Properties predicted by machine learning (not calculations):

When single-layer molybdenum ditelluride supported on platinum ditelluride is calculated with ML-r2SCAN+rVV10, the unrelaxed interfacial cleavage energy is 0.28 J/m^2. When In0.75Ga0.25As0.5Sb0.5/In0.125Al0.875As on GaAs(001) is calculated with ML-HSE06 + SOC (remark: this method failed a lab check), the CBM of the second layer relative to the first layer is 0.49 eV. We ran ML-r2SCAN on the (21-30) surface of PtAl2 [P63/mmc] and found that its electron work function is 4.43 eV. We ran ML-r2SCAN+rVV10 with HSE06 band edges on single-layer tin disulfide supported on cobalt (0001) (remark: this method failed a lab check) and found that its Schottky barrier Φ_n is 0.40 eV. When tantalum nitride (101̄0) (P6̄m2) on a tetragonal copper indium diselenide (110) substrate, lattice match 2 is calculated with ML-r2SCAN+rVV10 (remark: this method failed a lab check), the interface separation energy is 0.51 J/m^2. We ran ML-HSE06 on Ga3S4 [Cmcm] and found that its static k value is 10.5. We ran ML-r2SCAN with HSE06's shift on a-(ZrO₂)₀.₅₆(SiO₂)₀.₄₄ (remark: a learned potential made the glass; this method failed a lab check) and found that its estimated Tauc gap energy E_T is 5.47 eV. We ran ML-r2SCAN with HSE06 band edges on a N atom occupying an O lattice site in Ca₂(Se₂O₅)(SeO₃) [P1̄] (at the defect's most favorable μ limit) (remark: further charges may be stable) and found that its ΔH_f (E_F = E_VBM + E_g/2) is 3.74 eV. When tetragonal titanium trialuminide (101) on a tetragonal Ba₂OTe (001) substrate is calculated with ML-r2SCAN+rVV10 (remark: this method failed a lab check), the interface separation energy is 0.72 J/m^2. We ran ML-HSE06 + SOC on the germanium–AlAsP (P content 68.75%) heterointerface on Si(110) (remark: this method failed a lab check) and found that its VBM of the first layer relative to the second layer is 1.69 eV. We ran ML-r2SCAN+rVV10 with HSE06 band edges on an interstitial H atom in HfS₂ [P6₃mc] (at the defect's most favorable μ limit) (remark: further charges may be stable) and found that its ΔH_f (E_F = E_VBM + E_g/2) is 0.89 eV. When a-Si₀.₉₂Y₀.₀₈O₁.₀₄₂N₀.₆₁₂ is calculated with ML-r2SCAN (remark: a learned potential made the glass), the estimated E_g including tail states is 3.52 eV. We ran ML-r2SCAN+U on Lu₂Mn₄S₆O₂₉ [P2₁/c] and found that its bulk elastic modulus is 60 GPa. When GaMoTe2 [F-43m] is calculated with ML-PBEsol, the bulk elastic modulus is 64 GPa. When amorphous Si71Al19Ta10 oxide is calculated with an ML model of a learned potential, the mass density (ρ) is 2.75 g/cc. When Sc₂AlF₉ [P3̄m1] is calculated with ML-r2SCAN, the effective mass (holes) is 4.4 m0.